# Machine-learning estimates for possibly hypothetical materials

compound  symmetry  system  method  remark  result
CdO  Fm-3m  interstitial F, in the growth that favours it most  ML-r2SCAN with HSE06 band edges  further charges may be stable  formation energy with Fermi level in mid gap 2.13 eV
Y3Cu3Sb4  I-43d  interstitial Sb, in the growth that favours it most  ML-r2SCAN with HSE06 band edges  further charges may be stable  formation energy with Fermi level in mid gap 3.62 eV
CaNbRbS4  P21/m  Rb-on-Ca antisite defect, optimal growth conditions for forming the defect  ML-r2SCAN with HSE06 band edges  further charges may be stable  formation energy with Fermi level in mid gap 0.61 eV
Cr2OS2  P-1  Cr monovacancy, optimal growth conditions for forming the defect  ML-r2SCAN+rVV10 with HSE06 band edges  further charges may be stable  formation energy with Fermi level in mid gap 2.52 eV
anti-La2O3-type Mg3Sb2  -  Tm substitutional on Mg, optimal growth conditions for forming the defect  ML-r2SCAN+rVV10 with HSE06 band edges  further charges may be stable  formation energy with Fermi level in mid gap 0.11 eV
S3Sc2  Fddd  Zr substitutional on Sc  an ML model of the study of a defect (r2SCAN, against HSE06's band edges, with one trapped carrier's self-interaction removed)  further charges may be stable  defect's formation energy in mid-gap, under the growth that favours it -0.72 eV
AlCa3P3  Pnma  Zn substitutional on Ca, optimal growth conditions for forming the defect  ML-r2SCAN with HSE06 band edges  further charges may be stable  formation energy with Fermi level in mid gap 1.07 eV
Ga7N8Sc  Cm  Zn substitutional on Sc, optimal growth conditions for forming the defect  ML-r2SCAN with HSE06 band edges  further charges may be stable  formation energy with Fermi level in mid gap 0.21 eV